We used a machine-learned model to estimate what the named method would give for every value below; these are not calculations or measurements. Some random noise has been added.

ML-predicted HSE06 defect-pair binding energy for a pair of adjacent defects in zircon, ZrSiO4 comprising the P_Si substitutional defect and one Mo atom in an interstitial position (remark: all defects neutral): about 0.8 eV.
With exchange and correlation described by ML-predicted HSE06, the pairwise binding energy for one Co atom in an interstitial position and the Ti interstitial in adjacent positions in the CaF2 (Fm-3m) lattice (remark: all defects neutral) is 0.6 eV.
Property: pair binding energy; system: the Ni_i defect directly beside Cu at an interstitial site in cuprite Cu2O (remark: all defects neutral); ML-predicted HSE06 value: about 1.2 eV.
Within ML-predicted HSE06, the neutral-pair binding energy (positive when the pair is more stable than its separate neutral parts) for one Ag atom in an interstitial position and an extra Pt atom between lattice sites in adjacent positions in the bulk 2H-WSe2 lattice comes to about 0.6 eV.
Estimated neutral binding energy (referenced to the two isolated neutral defects, positive if pairing is favoured) for the nearest-neighbour pair of Cd substituting for Si and Li at a site normally held by Si in Si2N2O (ML-predicted HSE06): 2.4 eV.
